GeInSbSe4 [I-4, No. 82] by ML-r2SCANh => predicted least direct gap 1.94 eV
GeO [Pnma] by ML-HSE06 => predicted least direct gap 2.87 eV